Please note that all values here are machine-learned estimates of the indicated method's results, not actual calculations or measurements. Some random noise has been added.

For the film-substrate work of separation (including relaxation, with the impurity remaining on the surface where it is more stable) for a layer of Al3Sc(111) on a substrate of MgF2(110) (rutile structure) with 2.5 atoms of F per square nanometre sandwiched between them (remark: this method failed a lab check: a work of adhesion's change between two substrates), the surrogate r2SCAN+rVV10 value is about 0.64 J/m².
Based on surrogate r2SCAN, the segregation energy per atom (most stable interface position minus a position inside the semiconductor) for In at a site normally held by Si sitting between the IrGe film and the SiGe(110) surface (remark: an idealized interface) is estimated at about -1.1 eV.
For reference, the surrogate HSE06 pair dissociation energy (energy needed to split the neutral pair into isolated neutral defects) for W at an interstitial site adjacent to the Zr_i defect in AlN is 2.34 eV.
[surrogate HSE06] The pair binding strength (energy by which the neutral pair lies below its separate neutral constituents) for Bi at a site normally held by Si adjacent to an extra Zn atom between lattice sites in SiGe, ordered as zinc blende (the real alloy is random) is 0.22 eV.
Evaluating the total cluster binding energy for a vacancy decorated with three P and one Ga on adjacent substitutional sites in Ge (Fd-3m) (remark: all defects neutral) with surrogate HSE06 gives 5.06 eV.
Modelling P occupying one O site immediately neighbouring the Sn_Ti substitutional defect in TiO2 (I41/amd) with surrogate HSE06, one finds that the pair binding energy (neutral charge states, negative if unbound) is about 0.1 eV.
With surrogate HSE06, the binding energy (neutral pair relative to its separate neutral parts, positive if bound) for substitutional Y on the Ge site paired with the Se_Ge substitutional defect at nearest-neighbour distance in Ge is about 2.6 eV.
For a system consisting of vanadium occupying one Zr site directly beside one Zr atom in an interstitial position in ZrSiO4 (I41/amd), the surrogate HSE06 neutral-state binding energy is 3.47 eV.
In the case of Ga at a site normally held by Si at the interface of AuSn on Si(110) (remark: an idealized interface), the interface segregation energy from surrogate r2SCAN is about -0.52 eV.
Note that the surrogate HSE06 binding energy (separated minus paired, all defects neutral) for a defect pair in SiGe, ordered as zinc blende (the real alloy is random) with the H-on-Si substitution next to the Re_Si substitutional defect is 0.3 eV.
Note that the surrogate HSE06 defect-pair binding energy for a pair of adjacent defects in SiC (P63mc) comprising one Y atom in place of a host Si atom and one Ta atom in an interstitial position (remark: all defects neutral) is about 3.1 eV.
For the nearest-neighbour pair of H on the Si sublattice and Mn at an interstitial site in silicon, the defect-pair binding energy (all species neutral, positive for attraction) expected from surrogate HSE06 is 2.8 eV.
For the interface segregation energy (lowest-energy interface site minus semiconductor bulk site) for an extra Na atom between lattice sites at the buried interface of amorphous Al2Si2O7-covered Ge(001) (remark: an idealized interface; a learned potential made the glass), the surrogate r2SCAN value is -3.87 eV.
Within surrogate r2SCAN+rVV10, the relaxed work of separation for WB(112) (α-MoB structure) covered first with Cr at a coverage of 0.42 ML and then with Cr(110) (remark: this method has passed no lab check, and failed one on pairs that react) comes to about 3.6 J/m2.
Property: binding energy (drop in energy from two distant neutral defects to one neutral pair); system: Na at a site normally held by Ge paired with Al occupying one Ge site at nearest-neighbour distance in Ge (Fd-3m); surrogate HSE06 value: 1.1 eV.
Density functional theory with surrogate r2SCAN puts the bulk-to-interface transfer energy (dopant energy at the best interface site minus that in the semiconductor) for interstitial Au at the buried interface of Li-covered Ge(111) (remark: an idealized interface) at -3.7 eV.
As for substitutional N on the O site and substitutional Cr on the Ti site on neighbouring sites in anatase TiO2, the pair binding energy (neutral charge states, negative if unbound) with surrogate HSE06 comes out at 1.67 eV.
